Approximate values from a learned model for known or invented materials (not calculations):

We ran ML-r2SCAN+rVV10 with HSE06 band edges on ZrS$_{3}$ monolayer/Cu(111) (remark: this method failed a lab check) and found that its Schottky barrier to the conduction band is 0.2 eV.

When WSSe monolayer (Se side down)/Pd(111) is calculated with ML-r2SCAN+rVV10 with HSE06 band edges (remark: this method failed a lab check), the Schottky barrier to the conduction band is 1.3 eV.